Calculated results with some random noise added

approximate HSE06 gives substitutional vanadium on the Si site complexed with substitutional P on the Si site in 4H-SiC in P63mc a binding energy (positive if they attract) (P_Si(+1) + vanadium_Si(+1) → P_Si–vanadium_Si(+2)) of -0.33 eV.

approximate HSE06 gives an O-site vacancy complexed with substitutional C on the O site (VO–CO) in alpha-Al2O3 (remark: the host may rearrange around C_O–v_O(-2)) a binding energy (positive if they attract) (C_O(-2) + v_O(0) → C_O–v_O(-2)) of 0.55 eV.